Predictions of a model fitted to DFT for known or invented materials.

When cubic NaBr (100)/rhombohedral MoS2 (0001) is calculated with ML-r2SCAN+rVV10 (remark: this method failed a lab check), the separation work is 0.24 J m-2.

When Pnma Co2Si(001) on F-43m GaN(110) is calculated with ML-r2SCAN+rVV10 (remark: this method failed a lab check), the separation work is 2.43 J m-2.

We ran ML-r2SCAN+rVV10 on hexagonal Co (10-10)/cubic CaSe (100) (remark: this method failed a lab check) and found that its separation work is 1.23 J m-2.

We ran ML-r2SCAN+rVV10 on orthorhombic PbO (100)/tetragonal CaMoO4 (001) (remark: this method failed a lab check) and found that its separation work is 0.32 J m-2.

We ran ML-r2SCAN+rVV10 on cubic Rh (100)/cubic KHgF3 (110) (remark: this method failed a lab check) and found that its separation work is 1.60 J m-2.

When monoclinic MoO2 (010)/cubic LaTe (100) is calculated with ML-r2SCAN+rVV10 (remark: this method failed a lab check), the separation work is 1.86 J m-2.

When cubic YRh2 (100)/cubic TiN (100) is calculated with ML-r2SCAN+rVV10 (remark: this method failed a lab check), the separation work is 2.30 J m-2.

When Fm-3m LuN(100) on I-42d CuInSe2(101) is calculated with ML-r2SCAN+rVV10 (remark: this method failed a lab check), the separation work is 0.74 J m-2.

We ran ML-r2SCAN+rVV10 on orthorhombic SrIn2O4 (100)/tetragonal SnO2 (110) (remark: this method failed a lab check) and found that its separation work is 1.76 J m-2.

When rhombohedral Ga2O3 (0001)/orthorhombic CaSnO3 (001) is calculated with ML-r2SCAN+rVV10 (remark: this method failed a lab check), the separation work is 1.64 J m-2.

We ran ML-r2SCAN+rVV10 on Pnnm RuAs2(010) on F-43m GaP(110) (remark: this method failed a lab check) and found that its separation work is 1.32 J m-2.

When orthorhombic Ge2ON2 (100)/orthorhombic Cu2SnTe3 (010) is calculated with ML-r2SCAN+rVV10 (remark: this method failed a lab check), the separation work is 1.40 J m-2.

When hexagonal Be (0001)/tetragonal CaMoO4 (001) is calculated with ML-r2SCAN+rVV10 (remark: this method failed a lab check), the separation work is 0.77 J m-2.

When P41212 Ti5Si4(001) on Pnma CaZrO3(100) is calculated with ML-r2SCAN+rVV10 (remark: this method failed a lab check), the separation work is 2.01 J m-2.

When P63/mmc Ti(0001) on Fd-3m ZnRh2O4(100) is calculated with ML-r2SCAN+rVV10 (remark: this method failed a lab check), the separation work is 6.96 J m-2.

We ran ML-r2SCAN+rVV10 on rhombohedral NaHF2 (11-20)/tetragonal LaOF (101) (remark: this method failed a lab check) and found that its separation work is 0.73 J m-2.

When hexagonal Zr (0001)/cubic NaI (100), coincidence cell 2 is calculated with ML-r2SCAN+rVV10 (remark: this method failed a lab check), the separation work is 0.63 J m-2.

When monoclinic ZrTe3 (001)/cubic Cu (100), coincidence cell 3 is calculated with ML-r2SCAN+rVV10 (remark: this method failed a lab check), the separation work is 1.31 J m-2.

When cubic TaN (100)/rhombohedral NaLuS2 (10-14) is calculated with ML-r2SCAN+rVV10 (remark: this method failed a lab check), the separation work is 1.02 J m-2.

When Fm-3m Co2FeAl(100) on R3c BiAlO3(11-20) is calculated with ML-r2SCAN+rVV10 (remark: this method failed a lab check), the separation work is 2.56 J m-2.

When Fm-3m ErAs(100) on Pm-3m HoTl(110) is calculated with ML-r2SCAN+rVV10 (remark: this method failed a lab check), the separation work is 1.43 J m-2.

When P42/mnm MnO2(100) on R-3m AgScTe2(01-12) is calculated with ML-r2SCAN+rVV10 (remark: this method failed a lab check), the separation work is 1.39 J m-2.

We ran ML-r2SCAN+rVV10 on hexagonal CuScO2 (10-10)/hexagonal Al4SiC4 (10-10) (remark: this method failed a lab check) and found that its separation work is 1.73 J m-2.

When cubic Co2FeSi (111)/hexagonal WS2 (0001) is calculated with ML-r2SCAN+rVV10 (remark: this method failed a lab check), the separation work is 1.38 J m-2.